Surrogate-model predictions for real and hypothetical materials (not simulated directly):

We ran ML-r2SCAN on Nb5Ge3 (space group P63/mcm) and found that its bulk modulus is 180 GPa.